Estimates, from a fitted model

# ML-estimated bandgap [eV]; ML-estimated Debye temperature Θ_D [kelvin]; ML-estimated formation enthalpy [eV/atom]; ML-estimated melting point [K]
KEr2PS7: 2.89 250 -1.49 1250
AlCd2CuSe4: 1.79 218 -0.73 1359
AgAlGeSe4: 2.22 215 -0.57 1046
ZnTe9: 0.66 155 -0.08 647
Ca3Ta6O6N8: 2.10 436 -2.10 2031
Cs2Sn0.9Pb0.1Cl6: 4.30 129 -1.78 808
Sn0.2Ge0.8S: 1.45 253 -0.39 847
CsDy0.8Ho0.2CdSe3: 2.44 165 -1.55 1419
La0.8Dy0.2In3S6: 1.25 269 -1.16 1358
Pb0.4Ca0.276Ni0.024Sr0.3MoO4: 3.20 316 -2.26 1438
Ti0.95Zr0.05O2: 3.19 705 -3.28 1984
Pnma CdCl0.16F1.84: 6.04 289 -2.36 1183
NaInTi2O6: 3.49 543 -2.77 1692
Ca0.85Hg0.15Te: 2.11 201 -1.54 1544
K2Gd3P5PdS18: 2.52 229 -1.11 1132
Y2MgTe4: 1.72 189 -1.46 1592
NaH2IO: 4.76 191 -1.20 579
TlP2Ag2Te8: 0.81 134 -0.10 693
ZnTe0.6Mo0.4O4: 3.41 401 -1.60 1256
Cs0.64Rb0.36SnI3: 1.38 115 -1.00 671
Na3AsSe4: 2.06 180 -0.81 824
Mg4Mn0.0047GePb0.0003Se6: 2.42 256 -1.15 1319
K8Ga2O7: 3.70 298 -1.80 1172
Sm5.75Tl3Cr0.25I19: 2.47 108 -1.40 888
Ga6Fe11Te6Se14: 0.70 206 -0.46 1222
Pm-3m CsSn0.92Ge0.08Br3: 1.84 140 -1.36 745
Nd2PbS4: 1.83 249 -1.83 1700
Zn0.86Hg0.14Se: 1.75 242 -0.76 1499
CaTb2AgP3: 1.13 314 -1.32 1780
TbMn7O12: 1.14 528 -2.28 1805
P2_1/m K3Ce0.01Sc0.99P2O8: 6.58 476 -2.91 1519
Rb2Sn0.97Ga0.03I5.97: 1.28 102 -1.01 681